None of the values below was calculated or measured; each is a machine-learned estimate of what the named method would yield. Some random noise has been added.

For N on the Si sublattice in the interfacial region of ScNi2Ga/Si(110) (remark: an idealized interface), the interface segregation energy (referenced to the dopant inside the semiconductor, negative if the best interface site attracts it) at the ML-estimated r2SCAN level of theory is about -3.0 eV.
The ML-estimated r2SCAN prediction for the best-site segregation energy of one H atom in an interstitial position at the interface of Si(001) with an overlayer of YIr (relaxed from COD 1523282) (remark: an idealized interface) is -1.8 eV.
The short answer is that the ML-estimated r2SCAN segregation energy per atom (most stable interface position minus a position inside the semiconductor) for an interstitial Cl atom at the boundary between Ge(001) and a film of MoNi4 (relaxed from COD 1523776) (remark: an idealized interface) is -2.5 eV.
The short answer is that the ML-estimated r2SCAN segregation energy (dopant energy at the best interface site minus that inside the semiconductor) for P on a host lattice site at the interface of PdGa on Si(110) (remark: an idealized interface) is -1.1 eV.
According to ML-estimated r2SCAN, the minimum segregation energy (interface minus semiconductor interior, at the most favourable site) for an interface between amorphous HfO2 and Si(001) containing substitutional Zn (remark: an idealized interface; a learned potential made the glass) equals about -0.02 eV.
Here the dopant segregation energy (best interface site relative to the semiconductor interior, negative if the interface is preferred) for interstitial Pt at the boundary between Si(110) and a film of TaRh3 (remark: an idealized interface) is given by ML-estimated r2SCAN as about -1.1 eV.
The ML-estimated r2SCAN value of the bulk-to-interface segregation energy for interstitial Pd at the boundary between Ge(110) and a film of NiSi (MnP type) (remark: an idealized interface) is -2.1 eV.
Using ML-estimated r2SCAN, we find that the dopant segregation energy for one Li atom in an interstitial position at the interface of Si(110) with an overlayer of Ti (remark: an idealized interface) is -0.4 eV.
Note on Si at a site normally held by Ge at the boundary between Ge(110) and a film of Ni2Si (Co2Si type) (remark: an idealized interface): bulk-to-interface segregation energy with ML-estimated r2SCAN is -0.85 eV.
Modelling the Ti_i defect at the interface that Si(111) forms with Au (fcc) (remark: an idealized interface) with ML-estimated r2SCAN, one finds that the dopant segregation energy (positive if the dopant prefers the semiconductor interior to every interface site) is about -1.87 eV.
[ML-estimated r2SCAN] The segregation energy (negative when the best interface site is more stable than a site inside the semiconductor) for one Mo atom in an interstitial position at the junction of YB12 and Si(110) (remark: an idealized interface) is -1.9 eV.
